Estimates, from a fitted model

Columns: ML-estimated highest phonon frequency [cm^-1]; ML-estimated formation enthalpy [eV atom⁻¹]
CsSeCl5: 343 -1.00
Al1.9Ga0.1O3: 818 -3.42
PrTa3OF16: 829 -3.55
cadmium germanium nitride (CdGeN2): 809 -0.13
Nb2TlC: 635 -0.37
CaZnPO4F: 1101 -2.93
Sr3Pr2O5H2: 1072 -2.73
Ca4Ta2Bi4O15: 783 -2.47
CuIr1.29Ga0.71S4: 411 -0.58
CrOF: 685 -2.65
Ta3Cr: 278 -0.02
Li4As2O5: 854 -1.96
RbNaPtC2: 1834 -0.11
Sr2AgClO6: 891 -1.49
ZrCo0.95Rh0.05Ge: 299 -0.77
Rb3MnGaO4: 704 -1.93
Rb3TlFe3ICl9: 315 -1.51
Ba2AgO6Cl: 879 -1.49
Mn0.22Fe0.78CO3: 1471 -1.61
Pd0.05Zn0.95Br2: 252 -1.07
Ag3HSe (space group Pm-3m): 837 0.00
Hf0.8Zr0.2SiO4: 1027 -3.55
CuSi: 383 -0.04
Li1.3Na0.7CO3 (space group C2/c, monoclinic): 1524 -2.05
Cu2AlS3: 446 -0.75
Nd2MgC2: 553 -0.38
NbCu2HO5: 2161 -1.65
Nd2BaMgO5: 632 -3.42
CuAuC2: 1504 0.49
MnIr2P2: 480 -0.57
INO: 1515 0.24
BaCl6Pt: 348 -1.51